Formula & Symmetry & Method & C$_{11}$ [GPa] \\
\hline
Al$_3$CN$_3$Si & Cmc2$_1$, orthorhombic & ML-DFT-r2SCAN & 434 \\
Au$_9$O$_5$ & P4$_2$/mmc, tetragonal & ML-DFT-r2SCAN & 139 \\